# ML estimates for real and hypothetical materials (not calculations)

According to ML-r²SCAN, cubic intermetallic Zn2ScCa (Fm-3m) has an unscreened Drude plasma frequency ħω_p of 5.07 eV. At the ML-r²SCAN level, orthorhombic intermetallic YAl5Zn6 (Immm) shows an unscreened Drude plasma frequency ħω_p of 5.55 eV. At the ML-r²SCAN level, LiAu2Sn2 (Pmmn) shows an unscreened Drude plasma frequency ħω_p of 5.37 eV. At the ML-r²SCAN level, hexagonal intermetallic ZnCu4Pt5Rh8 (P-62c) shows an unscreened Drude plasma frequency ħω_p of 4.38 eV.